Neural-network predictions (not simulated directly).

Crystal	Space group	System	Theory	Remark	Result
MgV2O6	C2/m	Mg and V on each other's sites, charge: 0	ML-r2SCAN meta-GGA	-	antisite pair formation energy (nearby sites) 2.66 eV
Ca₄Cu₂Lu₆O₃₀Ta₃	#14	-	ML-r2SCAN meta-GGA	-	elastic shear modulus 65 GPa
tetragonal ZnGeP₂ (110)/monoclinic TaON (111̄) heterostructure	-	-	ML-r2SCAN+rVV10 with HSE06 band edges	-	band offset VBM(film) − VBM(substrate) 1.85 eV
SSb₃Sc₄	#65	-	ML-r2SCAN+rVV10	-	plasma energy ħω_p 3.33 eV
GaTe monolayer in contact with ZrSiSe	-	-	ML-r2SCAN+rVV10 with HSE06 band edges	this method failed a lab check	n-type SBH 1.33 eV
Be16H18Cl2N4	P-1	-	ML-r2SCAN+rVV10	-	effective hole mass 4.2 m_0
In₀.₆₂₅Ga₀.₃₇₅As₀.₈₇₅P₀.₁₂₅/AlAs₀.₅₆₂₅Sb₀.₄₃₇₅ heterojunction, strained to GaAs (001)	-	-	ML-HSE06 + spin-orbit coupling	this method failed a lab check	band offset VBM(first layer) − VBM(second layer) -0.02 eV
Zn7Sn(O2)8	R-3	carriers: holes	ML-HSE06 with spin-orbit coupling where it matters, averaged at 300 K, over all directions	-	average hole effective mass (HSE06) 1.88 m_0
CsO₄RbTl₂	#8	Tl interstitial, at the chemical potential limit most favorable to the defect	ML-r2SCAN with HSE06 band edges	further charges may be stable	defect formation energy with EF halfway between the VBM and CBM 1.22 eV
ZrO₂-Al₂O₃-Lu₂O₃ glass (molar ratio 87:7.9:5.1)	-	-	ML-r2SCAN+rVV10	a learned potential made the glass	ΔEf -3.63 eV atom⁻¹
HfNiPd₂	#123	-	ML-r2SCAN meta-GGA	-	plasma energy ħω_p 2.54 eV
fluorite CaF₂ (111) contacted by hexagonal ZrB₂ (0001)	-	-	ML-r2SCAN+rVV10 with HSE06 band edges	this method failed a lab check	n-type SBH 2.30 eV
Ba₂PdSr₆	#225	-	ML-r2SCAN meta-GGA	-	formation energy per atom -0.15 eV atom⁻¹
Sr0.5Ca0.5TiO3/PbHf0.25Ti0.75O3 on AgNbO3(001)	-	-	an ML model of a dielectric-dependent hybrid + spin-orbit coupling	this method failed a lab check	band offset VBM(first layer) − VBM(second layer) -0.97 eV
Cd₂Cl₂F₇K₃Pb(001) slab	#5	from the bulk band edges	ML-r2SCAN meta-GGA	-	ionization potential (IP) 6.32 eV
Hf3AsS3	P63/m	-	ML-r2SCAN meta-GGA	-	predicted energy gap 0.00 eV
Se₄₀Te₃₁Ge₂₉ glass	-	-	ML-r2SCAN with HSE06's shift	a learned potential made the glass; this method failed a lab check	predicted optical band gap (Tauc) 0.98 eV
B₄Cs₃RbS₈	#12	-	ML-HSE06 hybrid DFT	-	predicted energy gap 3.80 eV
AgBa₂O₆W	#12	-	ML-r2SCAN meta-GGA	-	elastic shear modulus 32.3 GPa
MnBe	Pm-3m	(211) surface	ML-r2SCAN meta-GGA	-	work function φ 4.25 eV
BiOCl monolayer in contact with AuAl₂ (111)	-	-	ML-r2SCAN+rVV10 with HSE06 band edges	this method failed a lab check	n-type SBH -0.37 eV
Ir₂PuSi₂	#129	-	ML-r2SCAN meta-GGA	-	plasma energy ħω_p 2.41 eV
Y4Ge3S12	R3c	-	ML-r2SCAN meta-GGA	-	clamped-ion dielectric permittivity ε(∞) 6.40
Ge₃IrN	#129	neutral N-site vacancy, under nitrogen-rich conditions	ML-r2SCAN meta-GGA	-	E_f 1.23 eV